Calculated results with some random noise added

approximate HSE predicts that the (O_C + S_C) complex in diamond (carbon) (remark: O_C–S_C(0) has rearranged away from the named sites; O_C–S_C(-1) has rearranged away from the named sites) has a (0/-1) thermodynamic transition level above the valence band edge of 4.01 eV. approximate HSE gives Cl on Se's site in 2H-WSe2 [P63/mmc] (remark: at or just beyond a band edge in HSE06) a (0/-1) thermodynamic transition level above the valence band edge of 1.68 eV.